Estimates, from a fitted model

For each compound: ML-estimated Debye temperature [K]; ML-estimated tensile modulus [GPa]; ML-estimated highest zone-centre phonon frequency [THz]; ML-estimated bulk modulus [GPa]
NaV3CuO9: 391, 73, 30, 54
GdBiAu: 181, 87, 4.5, 76
Nd2CoN8: 351, 100, 49, 76
ZnGa4Co (Cmcm): 331, 130, 8.4, 95
NbIr1.9Pd0.1B2: 289, 271, 20, 295
Tm8FeBi3: 190, 82, 5.2, 64
CeSnCu2: 238, 97, 5.9, 79
CaSi3Mo: 522, 201, 14, 118
GaClO: 280, 53, 23, 31.6
Al(MnGe)6: 483, 211, 11, 131
Sn0.2In0.8Te: 163, 41.2, 3.9, 32.1
Co2FeY: 322, 123, 7.9, 115
potassium gallium disulfide: 249, 37.4, 12, 31.5
BGeH9N2: 301, 19.1, 91, 12.9
CaNiAs: 308, 100, 8.2, 73
La(GaCo)2: 287, 108, 7.8, 88
NaAl0.94S0.06Si (P4/nmm): 370, 53, 12, 40.9
Yb0.8Y0.2Pd2Al3: 348, 151, 11, 121
Sr3NO5Cl2: 271, 44.9, 43, 41.0
cubic TaSiRu2 (Fm-3m): 377, 315, 9.2, 277
Mn0.6Mg0.4As: 290, 86, 8.3, 56
Ba0.92Ni4Sb4.48Sn7.52: 263, 108, 6.3, 83
GaCu0.94Ag0.06Se2: 257, 75, 7.7, 65
Na2SiTe4Zn: 165, 25.9, 11, 24.0